Machine-learning estimates, not calculations

Formula; Space group; System; Functional; Remark; Transition level above valence band (-1/-2) [eV]
monoclinic HfO2; P21/c; F atom occupying an O site next to an extra, interstitial Mn atom; ML-estimated HSE06; shallow levels aren't counted; 5.42